All results below come from a machine-learned surrogate that estimates what the named method would give; none is a calculation or measurement. Some random noise has been added.

Estimated relaxed adhesion energy (work per area to split the interface, minimized over which surface keeps the impurity) for the interface between Tl(0001) and Si₂N₂O(110) (sinoite type) containing 13.9 atoms/nm² of fluorine (remark: not checked against measurements) (surrogate DFT-r2SCAN): 1.5 J m⁻².
Surrogate DFT-r2SCAN predicts the impurity-modified work of separation for an interface holding chlorine at 13.3 atoms per nm² between Ce(001) and Ta₂C(011̄2) (anti-CdI2 type) (remark: not checked against measurements) to be 0.5 J m⁻².
The value we adopt for the surrogate DFT-r2SCAN relaxed work of separation of V-terminated V₃Si(001) (A15 type) coated with Mo(110), with oxygen at 6.9 atoms per nm² at the boundary (remark: not checked against measurements) is about 2.0 J m⁻².
The surrogate r2SCAN+rVV10 number for the relaxed work of separation (impurity left on the energetically preferred surface) of the Au(111)-on-Ti-terminated Ti₂SC(0001) (211 MAX type) interface carrying 6.5 atoms/nm² of sulfur (remark: this method has passed no lab check, and failed one on pairs that react) is 0.75 J m⁻².
If you need the relaxed interfacial work of separation for the Sc(0001)-on-TiSi-terminated Ti₅Si₃(0001) (Mn5Si3 type) interface carrying 1.25 ML of aluminum (remark: not checked against measurements), surrogate DFT-r2SCAN gives 2.3 J m⁻².
The surrogate r2SCAN+rVV10 data give the relaxed adhesion energy (work per area to split the interface, minimized over which surface keeps the impurity) for the interface between Sn(100) and LaGaO₃(120) (orthorhombic perovskite type) containing 1.1e15 sulfur atoms per square centimetre (remark: this method failed a lab check: a work of adhesion's change between two substrates) as 0.5 J m⁻².
We report the surrogate r2SCAN+rVV10 work of separation (relaxed, with the impurity staying on whichever surface gives the lower energy) for Ru(0001) bonded to RuO₂(110) (rutile type) with chromium at a coverage of 0.60 ML in between (remark: this method has passed no lab check, and failed one on pairs that react) as about 3.8 J m⁻².
